Values estimated by a neural network for known or invented materials (not calculations):

Calculations on tetragonal Hg$_2$GeSe$_4$ (001) on a rhombohedral Th$_3$N$_4$ (0001) substrate with ML-r2SCAN+rVV10 (remark: this method failed a lab check) yield a work of interfacial separation of 0.67 J/m^2.
With ML-r2SCAN+rVV10, we obtain for Ia-3 Y2O3(110) on Fm-3m Cs2ZrCl6(111) (remark: this method failed a lab check) a work of interfacial separation of 0.40 J/m^2.
Calculations on Im-3m Na(110) on C2/m Ga4GeO8(001) with ML-r2SCAN+rVV10 (remark: this method failed a lab check) yield a work of interfacial separation of 1.59 J/m^2.
With ML-r2SCAN+rVV10, we obtain for cubic Li$_2$S (110) on a cubic C (110) substrate (remark: this method failed a lab check) a work of interfacial separation of 1.17 J/m^2.
With ML-r2SCAN+rVV10, we obtain for cubic NbIr$_3$ (100) on a rhombohedral As (0001) substrate (remark: this method failed a lab check) a work of interfacial separation of 3.08 J/m^2.
Calculations on hexagonal Lu (10$\bar{1}$0) on a cubic Cu (111) substrate, coincidence cell 2 with ML-r2SCAN+rVV10 (remark: this method failed a lab check) yield a work of interfacial separation of 3.17 J/m^2.
Calculations on hexagonal NdGa$_2$ (10$\bar{1}$2) on an orthorhombic Ge$_2$ON$_2$ (110) substrate with ML-r2SCAN+rVV10 (remark: this method failed a lab check) yield a work of interfacial separation of 2.57 J/m^2.
Calculations on tetragonal CaCrO$_4$ (110) on a cubic C (111) substrate with ML-r2SCAN+rVV10 (remark: this method failed a lab check) yield a work of interfacial separation of 2.30 J/m^2.